According to ML-r²SCAN, CaSi<sub>4</sub>O<sub>9</sub> [No. 220] (at 300 K) has a lattice component of thermal diffusivity of 1.63 mm²/s.
At the ML-r²SCAN level, Pt<sub>2</sub>WMg [No. 123] shows an imaginary part of the interband dielectric function at 5 eV of 9.5.
According to ML-r²SCAN, Pd<sub>3</sub>Ni [No. 65] has an asymptotic Curie temperature of 425 K.
According to ML-r²SCAN, Ca9Mg3As2Pb6C4 [Cmm2] has an imaginary part of the interband dielectric function at 0.75 eV of 11.0.
At the ML-r²SCAN level, Zn<sub>3</sub>CuPt<sub>2</sub>Sc<sub>3</sub> [No. 189] shows an absorptive part ε<sub>2</sub> of the interband dielectric function averaged from 800 to 2500 nm of 42.6.
According to ML-r²SCAN, Zn<sub>6</sub>NbTi<sub>2</sub> [No. 191] has a Ranganathan–Ostoja-Starzewski anisotropy index of 0.167.
According to ML-r²SCAN, IrPSe [No. 198] has an equivalent Debye temperature for the first phonon frequency moment of 488 K.
At the ML-r²SCAN level, Na4Sn2N [I4/mmm] shows a resistivity–mean free path product (ρλ) of 31.1 ×10⁻¹⁶ Ω m².